Predictions of a model fitted to DFT for possibly hypothetical materials (not simulated directly):

Calculations on PrZnAsO [R-3m] with ML-DFT-r2SCAN (remark: without LO-TO splitting) yield a maximum zone-center phonon frequency (no LO-TO splitting) of 416 1/cm.
With ML-DFT-r2SCAN, we obtain for Nb4P6OC12 [I-43m] (remark: without LO-TO splitting) a maximum zone-center phonon frequency (no LO-TO splitting) of 1096 1/cm.
Calculations on InBiF<sub>4</sub> [I4<sub>1</sub>/amd, #141] with ML-DFT-r2SCAN (remark: without LO-TO splitting) yield a maximum zone-center phonon frequency (no LO-TO splitting) of 356 1/cm.
Calculations on LaKO<sub>2</sub> [R-3m, #166] with ML-r2SCANh (remark: without LO-TO splitting) yield a maximum zone-center phonon frequency (no LO-TO splitting) of 430 1/cm.
With ML-DFT-r2SCAN, we obtain for FeCo<sub>2</sub>Si [Fm-3m, #225] (remark: without LO-TO splitting) a maximum zone-center phonon frequency (no LO-TO splitting) of 321 1/cm.
With ML-r2SCAN+rVV10, we obtain for AgGd<sub>2</sub>KS<sub>4</sub> [Cmcm, #63] (remark: without LO-TO splitting) a maximum zone-center phonon frequency (no LO-TO splitting) of 317 1/cm.
With ML-r2SCAN+rVV10, we obtain for LiC<sub>5</sub>H<sub>3</sub>O<sub>2</sub>F<sub>4</sub>·2H<sub>2</sub>O [P1, #1] (remark: without LO-TO splitting) a maximum zone-center phonon frequency (no LO-TO splitting) of 3174 1/cm.
With ML-DFT-r2SCAN, we obtain for Th<sub>2</sub>AcGeN<sub>5</sub> [I4/mcm, #140] (remark: without LO-TO splitting) a maximum zone-center phonon frequency (no LO-TO splitting) of 767 1/cm.
With ML-r2SCAN+U, we obtain for Cu3CoRh2O6 [P-3m1] (remark: without LO-TO splitting) a maximum zone-center phonon frequency (no LO-TO splitting) of 718 1/cm.
With ML-DFT-r2SCAN, we obtain for In<sub>2</sub>Ca<sub>5</sub>S<sub>8</sub> [P-3m1, #164] (remark: without LO-TO splitting) a maximum zone-center phonon frequency (no LO-TO splitting) of 373 1/cm.
Calculations on CaYCuTe2Se [Cmcm] with ML-DFT-r2SCAN (remark: without LO-TO splitting) yield a maximum zone-center phonon frequency (no LO-TO splitting) of 196 1/cm.
With ML-r2SCAN0, we obtain for GdK<sub>2</sub>B<sub>3</sub>O<sub>8</sub> [P-62m, #189] (remark: without LO-TO splitting) a maximum zone-center phonon frequency (no LO-TO splitting) of 1532 1/cm.
Calculations on Fe<sub>3</sub>Nb<sub>12</sub>Pr<sub>6</sub>LaO<sub>45</sub> [P6<sub>3</sub>mc, #186] with ML-r2SCAN+U (remark: without LO-TO splitting) yield a maximum zone-center phonon frequency (no LO-TO splitting) of 877 1/cm.
With ML-DFT-r2SCAN, we obtain for Mg<sub>3</sub>YN<sub>3</sub> [P6<sub>3</sub>/mmc, #194] (remark: without LO-TO splitting) a maximum zone-center phonon frequency (no LO-TO splitting) of 690 1/cm.
With ML-HSEsol, we obtain for ZnCdSi2As4 [I-4] (remark: without LO-TO splitting) a maximum zone-center phonon frequency (no LO-TO splitting) of 405 1/cm.
With ML-DFT-r2SCAN, we obtain for Ba3HgTa2O9 [P-3m1] (remark: without LO-TO splitting) a maximum zone-center phonon frequency (no LO-TO splitting) of 832 1/cm.
Calculations on CsCaH<sub>3</sub> (cesium calcium hydride) [Pm-3m, #221] with ML-DFT-r2SCAN (remark: without LO-TO splitting) yield a maximum zone-center phonon frequency (no LO-TO splitting) of 988 1/cm.
With ML-DFT-r2SCAN, we obtain for Bi<sub>7</sub>Ge<sub>8</sub>SbTe<sub>20</sub> [P3m1, #156] (remark: without LO-TO splitting) a maximum zone-center phonon frequency (no LO-TO splitting) of 180 1/cm.
With ML-DFT-r2SCAN, we obtain for CaRhF6 [P-31c] (remark: without LO-TO splitting) a maximum zone-center phonon frequency (no LO-TO splitting) of 634 1/cm.
With ML-DFT-r2SCAN, we obtain for Sr<sub>3</sub>As<sub>4</sub>Te<sub>3</sub> [P2/c, #13] (remark: without LO-TO splitting) a maximum zone-center phonon frequency (no LO-TO splitting) of 249 1/cm.
Calculations on SmAsO<sub>4</sub> (samarium arsenate) [I4<sub>1</sub>/amd, #141] with ML-DFT-r2SCAN (remark: without LO-TO splitting) yield a maximum zone-center phonon frequency (no LO-TO splitting) of 890 1/cm.
Calculations on BiK<sub>3</sub>Cl<sub>6</sub> [P4<sub>2</sub>/m, #84] with ML-r2SCAN+rVV10 (remark: without LO-TO splitting) yield a maximum zone-center phonon frequency (no LO-TO splitting) of 249 1/cm.
Calculations on Sr<sub>2</sub>SiB<sub>2</sub>O<sub>7</sub> [P-42<sub>1</sub>m, #113] with ML-DFT-r2SCAN (remark: without LO-TO splitting) yield a maximum zone-center phonon frequency (no LO-TO splitting) of 1194 1/cm.
With ML-r2SCAN+U, we obtain for MnUO<sub>4</sub> (manganese uranate) [Cmmm, #65] (remark: without LO-TO splitting) a maximum zone-center phonon frequency (no LO-TO splitting) of 700 1/cm.